Estimated by a model fitted to DFT

Q: What does ML-r2SCAN+rVV10 give for P63/mmc Ti3AlC2(0001) on P21/c Ca3WO6(010) (remark: this method failed a lab check: work of separation)?
A: The ideal work of separation (W_sep) is 2.99 J/m².

Task: estimate the ML-r2SCAN+rVV10 result for the PtGe2(010)/CoPt(101) interface.
Answer: ideal work of separation (W_sep) 2.71 J/m²

Task: estimate the ML-r2SCAN+rVV10 result for I4/m Zr5Te4(110) on R-3m NaHoS2(10-14) (remark: this method failed a lab check: work of separation).
Answer: ideal work of separation (W_sep) 0.81 J/m²

Task: estimate the ML-r2SCAN+rVV10 result for the Pd3Sn(110)/Xe(100) interface (remark: this method failed a lab check: work of separation).
Answer: ideal work of separation (W_sep) 0.37 J/m²

Q: What does ML-r2SCAN+rVV10 give for the ScPdSb(110)/MgF2(110) interface?
A: The ideal work of separation (W_sep) is 1.22 J/m².

Q: What does ML-r2SCAN+rVV10 give for the AlInP2(100) [zincblende (110)]/CaHCl(001) interface?
A: The ideal work of separation (W_sep) is 0.3 J/m².

Task: estimate the ML-r2SCAN+rVV10 result for a Zn(0001)/B-terminated NbB2(0001) stack (remark: this method has passed no lab check, and failed one on pairs that react).
Answer: separation work 1.76 J/m²

Q: What does ML-r2SCAN+rVV10 give for P63/mmc Mo2GaC(10-10) on I4/mmm NbPd3(112)?
A: The ideal work of separation (W_sep) is 2.54 J/m².

Task: estimate the ML-r2SCAN+rVV10 result for the YGe(001)/Re(10-10) interface.
Answer: ideal work of separation (W_sep) 3.05 J/m²

Q: What does ML-r2SCAN+rVV10 give for the Pt6Si5(001)/Co2FeSi(111) interface?
A: The ideal work of separation (W_sep) is 4.18 J/m².

Q: What does ML-r2SCAN+rVV10 give for Fm-3m Au(111) on Im-3m K(111)?
A: The ideal work of separation (W_sep) is 1.36 J/m².

Task: estimate the ML-r2SCAN+rVV10 result for Pm-3m YbIn(111) on Pmmn Cu3Sn(100).
Answer: ideal work of separation (W_sep) 2.08 J/m²